A fitted model's guesses (not first-principles results)

| Compound | Symmetry | Theory | Estimated VBM–CBM gap [eV] |
|---|---|---|---|
| BiCrTa5V | P4/mmm | ML-DFT-r2SCAN | 0.00 |
| As2CsPTh2 | P-3m1 | ML-r2SCAN+rVV10 | 0.91 |